Within ML-r²SCAN, LiTlZrF6 (space group Cmc21) is found to have an electron effective mass of 2.65 electron masses.
the InGaAs$_{2}$/a-B$_{0.7}$Sr$_{0.3}$O$_{1.35}$ interface was studied in ML-r2SCAN with hybrid band edges (remark: a learned potential made the glass; this method failed a lab check), where its electron barrier equals 3.73 eV.
AgAu$_{4}$HoInY$_{2}$ (space group P422) was studied in ML-r²SCAN, where its shear modulus equals 27.2 GPa.
Cu(001)/TiAl-terminated Ti$_{3}$AlN(001) was studied in ML-r2SCAN+rVV10 (remark: this method failed a lab check), where its work of separation equals 3.28 J/m².
Within an ML model of a dielectric-dependent hybrid + spin-orbit coupling, the LaScO$_{3}$–SrTi$_{0.25}$Sn$_{0.75}$O$_{3}$ heterointerface, (001) orientation, at the in-plane lattice constant of CaHfO$_{3}$ (remark: this method failed a lab check) is found to have a hole barrier from the first layer into the second of 0.48 eV.
a monoclinic As$_{2}$S$_{3}$(010)/trigonal SrSb$_{2}$O$_{6}$(11-20) heterostructure was studied in ML-r2SCAN+rVV10 with HSE06 band edges, where its valence offset (film less substrate) equals 2.35 eV.
Pd(111)/NaCl(110) was studied in ML-r2SCAN+rVV10 with HSE06 band edges, where its electron barrier equals 3.08 eV.
Within ML-r²SCAN, rhodium dissolved at low concentration in bcc Mo is found to have a heat of solution from its element of 0.60 eV.
CaO$_{6}$SnTe (space group Pna2$_{1}$) was studied in ML-r²SCAN, where its estimated band gap equals 2.69 eV.
Within ML-r2SCAN+rVV10, orthorhombic Sr$_{2}$Si(001) with a rhombohedral IrF$_{3}$(01-12) overlayer (remark: this method failed a lab check) is found to have a work of separation of 3.19 J/m².
Within ML-r2SCAN+rVV10 with HSE06 band edges, a barium-for-cesium substitution in CsNiCl3-type Br$_{3}$CdCs (under the most favorable growth conditions for the defect) (remark: further charges may be stable) is found to have a formation energy with Fermi level in mid gap of 0.42 eV.
Na2In2GeSe6 (space group Cc) was studied in ML-r2SCAN+rVV10, where its estimated band gap equals 1.89 eV.
The (0001) facet of CoNaSe$_{2}$ (space group P6$_{3}$/mmc) was studied in ML-r2SCAN+rVV10, where its ionization energy equals 1.87 eV.
The (1 0 0) facet of AsCoMo (space group Pnma) was studied in ML-r²SCAN, where its work function equals 4.34 eV.
Within ML-r2SCAN+rVV10, Re(0001)/Nb$_{2}$O$_{5}$(100) (remark: this method failed a lab check) is found to have a work of separation of 1.54 J/m².
Within ML-r2SCAN+rVV10, bilayer PdTeSe (remark: this method failed a lab check) is found to have a work of separation of 0.597 J/m².